This document contains no calculations or measurements, only machine-learned estimates of what each named method would give. Some random noise has been added.

Applied to a complex of Se at a site normally held by O and Sb substituting for O at nearest-neighbour separation in In2O3, surrogate HSE06 gives the defect-pair binding energy (all species neutral, positive for attraction) as 0.2 eV.
The surrogate r2SCAN value of the bulk-to-interface transfer energy (dopant energy at the best interface site minus that in the semiconductor) for the Gd5Si3/Ge(111) heterointerface hosting interstitial Ru (remark: an idealized interface) is about -3.8 eV.
Checked the surrogate r2SCAN interfacial dopant segregation energy for Al on the Ge sublattice at the buried interface of Yb (fcc)-covered Ge(111) (remark: an idealized interface) and got -0.50 eV.
Question: For Li substituting for Mg in the first coordination shell of the Bi_O substitutional defect in rock-salt MgO (remark: all defects neutral), what is the defect-pair binding energy in surrogate HSE06? Answer: 1.4 eV.
Property: neutral-pair binding energy (positive when the pair is more stable than its separate neutral parts); system: silicon with one Ta atom in place of a host Si atom sitting right next to Pd substituting for Si; surrogate HSE06 value: about 2.26 eV.
What does surrogate r2SCAN give for the impurity-modified work of separation of Cr(110)/Co2Si-type Ni2Si(100) with O at a coverage of 0.67 ML between film and substrate (remark: not checked against measurements)? 1.0 J/m².
The short answer is that the surrogate r2SCAN interfacial segregation energy for a substitutional B atom at the junction of amorphous Dy0.6Hf0.4O1.7 and SiGe3(001) (remark: an idealized interface; a learned potential made the glass) is -0.4 eV.
Here the pair binding energy (energy of the isolated neutral defects minus that of the neutral pair) for a complex of interstitial Pd and interstitial Sc at nearest-neighbour separation in ZrSiO4 is given by surrogate HSE06 as 1.55 eV.
The surrogate HSE06 defect binding energy (pair and separate parts all uncharged, positive means bound) for the nearest-neighbour pair of a substitutional Cl atom and C on the Si sublattice in Si is about 1.4 eV.
What does surrogate HSE06 give for the trapping energy (energy released when the neutral cluster binds one more neutral interstitial) of the N interstitial bound to a monovacancy with two Bi substituted in its first shell in germanium? 2.2 eV.
Note that the surrogate r2SCAN relaxed work of separation (impurity left on the energetically preferred surface) for the Cu(111)/Li2SiO3(100) (lithium metasilicate structure) interface after the addition of B at 6.7 atoms per nm² (remark: not checked against measurements) is about 0.88 J/m².
The predicted film-substrate work of separation (including relaxation, with the impurity remaining on the surface where it is more stable) for the W(110)/SiO2(111) (α-cristobalite structure) interface with a sheet density of 2.9e14 P atoms per cm² (remark: not checked against measurements), using surrogate r2SCAN, is 0.0 J/m².
The table lists the surrogate r2SCAN work of separation after relaxation for Pd(001) bonded to BaO-ended cubic perovskite-type BaTiO3(001) with Ti at 11.3 atoms per nm² in between (remark: not checked against measurements) as 1.5 J/m2.
Next is a substitutional Ba atom adjacent to Pt at an interstitial site in Ge, where surrogate HSE06 puts the neutral-pair binding energy at 2.27 eV.
The surrogate HSE06 functional places the interstitial detachment energy (cost of moving the added interstitial far from the cluster, all species neutral) for the defect in Si made by adding the Cu_i defect to a vacancy with three Be on neighbouring lattice sites at 2.7 eV.
